A fitted model's guesses for possibly hypothetical materials (not simulated directly):

* monoclinic LaGa26Br13N40 in Cm, No. 8: ML-r2SCAN meta-GGA predicted energy band gap 1.43 eV
* Mg4Zn8In in I4mm: ML-r2SCAN meta-GGA predicted energy band gap 0.00 eV
* tetragonal Tl2UO4 (thallium uranate) in I4/mmm, No. 139: ML-r2SCAN meta-GGA predicted energy band gap 1.83 eV
* trigonal SrThTeO6 in P312, No. 149: ML-r2SCAN meta-GGA predicted energy band gap 3.81 eV
* Nb2W3O14 in P21/c: ML-r²SCAN+U predicted energy band gap 2.24 eV
* cubic Hf12V8S3 in I-43m, No. 217: ML-r2SCAN meta-GGA predicted energy band gap 0.00 eV
* orthorhombic BaMgPO4·6H2O in Pmn21, No. 31: ML-r2SCAN meta-GGA predicted energy band gap 4.95 eV
* orthorhombic Ba3Ga8Fe6Ir3 in Cmmm, No. 65: ML-r2SCAN meta-GGA predicted energy band gap 0.00 eV
* hexagonal In2CoSb6Pt4 in P63/mmc, No. 194: ML-r²SCAN+rVV10 predicted energy band gap 0.00 eV
* NbPd6Ag5 in Cmmm: ML-r2SCAN meta-GGA predicted energy band gap 0.00 eV
* orthorhombic BaLa32HfSiGe2Au in Fmmm, No. 69: ML-r2SCAN meta-GGA predicted energy band gap 0.00 eV
* cubic Hf3Ge in Pm-3m, No. 221: ML-r2SCAN meta-GGA predicted energy band gap 0.00 eV